This document contains no calculations or measurements, only machine-learned estimates of what each named method would give. Some random noise has been added.

Our ML-predicted DFT (r2SCAN) estimate of the segregation energy per atom (most stable interface position minus a position inside the semiconductor) for an extra molybdenum atom between lattice sites at an interface site in the Lu/SiGe(110) stack (remark: an idealized interface) is -1.83 eV.
In ML-predicted DFT (r2SCAN), the segregation energy associated with sulfur at an interstitial site at the interface of Pd₂Ge on Si(111) (remark: an idealized interface) is about -0.8 eV.
The short answer is that the ML-predicted DFT (r2SCAN) dopant segregation energy (positive if the dopant prefers the semiconductor interior to every interface site) for one magnesium atom in place of a host Si atom at the buried interface of VGe₂-covered Si(001) (remark: an idealized interface) is -2.95 eV.
Here the segregation energy per atom (most stable interface position minus a position inside the semiconductor) for an interface between ErBi and Si(110) containing the Cr_i defect (remark: an idealized interface) is given by ML-predicted DFT (r2SCAN) as about -1.5 eV.
Going by ML-predicted DFT (r2SCAN), the segregation energy (energy change on moving the dopant from inside the semiconductor to its most stable interface site) for the GdSi (FeB type)/Ge(001) interface with substitutional beryllium on the Ge site (remark: an idealized interface) should be -1.38 eV.
ML-predicted DFT (r2SCAN) puts the segregation energy (dopant energy at the best interface site minus that inside the semiconductor) for an interstitial vanadium atom at the interface of Si(001) with an overlayer of NbCo₂Ga (relaxed from COD 1524143) (remark: an idealized interface) at -1.9 eV.
The ML-predicted DFT (r2SCAN) data give the interfacial segregation energy (energy at the preferred interface site, taking the semiconductor interior as zero) for sodium at an interstitial site at the interface between Eu and Si(001) (remark: an idealized interface) as -1.5 eV.
The value we adopt for the ML-predicted DFT (r2SCAN) interface segregation energy (referenced to the dopant inside the semiconductor, negative if the best interface site attracts it) of platinum at an interstitial site at the interface that Si(001) forms with a-ScTaO₄ (remark: an idealized interface; a learned potential made the glass) is -0.7 eV.
ML-predicted DFT (r2SCAN) puts the segregation energy per dopant atom for interstitial chlorine in the interfacial region of ScNi₅/SiGe(110) (remark: an idealized interface) at -3.0 eV.
In ML-predicted DFT (r2SCAN), the interfacial dopant segregation energy associated with an interstitial boron atom located at the SiGe(001)/GdSi boundary (remark: an idealized interface) is -3.0 eV.
The table lists the ML-predicted DFT (r2SCAN) segregation energy (negative when the best interface site is more stable than a site inside the semiconductor) for the PdSi (MnP type)/SiGe(110) interface with the ruthenium interstitial (remark: an idealized interface) as about -2.0 eV.
For a system consisting of an interface between Cr₃Ge (A15) and Ge(111) containing zinc at a site normally held by Ge (remark: an idealized interface), the ML-predicted DFT (r2SCAN) segregation energy per atom (most stable interface position minus a position inside the semiconductor) is -1.0 eV.
For the segregation energy per atom (most stable interface position minus a position inside the semiconductor) of the S_Si substitutional defect located at the SiGe(110)/Sc boundary (remark: an idealized interface), ML-predicted DFT (r2SCAN) yields about -3.5 eV.
This section concerns a single lithium interstitial at the interface of Ir₂Si (Co2Si type) on Ge(001) (remark: an idealized interface), whose interfacial segregation energy in ML-predicted DFT (r2SCAN) is about -1.02 eV.
ML-predicted DFT (r2SCAN) predicts the interface segregation energy for hydrogen at an interstitial site at the V₃Ge/Si(001) interface (remark: an idealized interface) to be about -1.02 eV.
